Surrogate-model predictions

Compound, Case, Functional, Remark, Result
monoclinic HfO2, complex of Si occupying one Hf site and Se on the O sublattice at nearest-neighbour separation, ML-predicted HSE06, shallow levels aren't counted, 0/-2 thermodynamic level (from VBM) 5.18 eV
theta-Al2O3, substitutional Ga on the Al sublattice next to a Ta_Al substitution, estimated HSE06, shallow levels aren't counted, 0/-1 ionization level above the VBM 6.28 eV